Estimates, from a fitted model

# ML-estimated highest phonon frequency [cm-1]; ML-estimated Debye temperature Θ_D [K]; ML-estimated enthalpy of formation ΔH_f [eV per atom]; ML-estimated bulk modulus [GPa]
SrMg6Be5Sb8, 430 282 -0.36 48
Cs2F6In2, 448 212 -2.73 38
CeTe3Sb [R-3m], 163 174 -0.91 40
Cd0.1Zn0.9Se, 226 262 -0.85 63
Zr0.1Ti0.9CuO3, 767 516 -2.34 150
CaFeSn0.2Si1.8O6, 1033 545 -2.87 120
Y3V3Hg8As4O26, 945 274 -1.81 80
lithium hexaboride, 1150 1141 -0.25 160
Ba2O7Ti2Zn, 795 389 -3.14 100
HoNi2O6Sb, 718 497 -2.12 180
AgBiCs2H6, 1710 151 -0.11 15
CuH6C6S2N4, 3309 269 0.07 13
Te0.96Se0.04, 157 152 -0.02 20
Cs2Ga2O7P2, 1037 279 -2.41 37
EuO3Y, 588 421 -3.73 150
Na6Ta8P5O35, 1241 437 -2.81 90
O4Y2Zn, 648 463 -3.32 140
Li2O8PbW2 [P-1], 923 281 -2.15 60
Cl3CoO9, 1246 268 -0.27 22
P2Pd3O8, 1118 295 -1.64 42
Br7Er6, 188 179 -1.63 32
GeO, 571 380 -1.41 40
Ba2CuMoO6, 798 360 -2.43 110
O15Rb2Si3Zr4, 1092 499 -3.35 110